Properties predicted by machine learning for known or invented materials

Calculations on orthorhombic Ni1 Sc1 Sn1 Zn1 [Pmmm, no. 47] with ML-r2SCAN meta-GGA yield an absorption cross section per particle volume (C_abs/V) for a small sphere immersed in water, 400 to 700 nm of 16.0 μm²/μm³.

With ML-r2SCAN meta-GGA, we obtain for orthorhombic Ag2 Ba3 Zn1 [Cmmm, no. 65] an absorption cross section per particle volume (C_abs/V) for a small sphere immersed in water, 400 to 700 nm of 25.5 μm²/μm³.